# Predictions of a model fitted to DFT for possibly hypothetical materials (not simulated directly)

formula, space group, theory, predicted onset above band gap [eV]
HgSc2SiO6, P-1, ML-r2SCAN+rVV10 shifted to the HSE06 gap, 0.436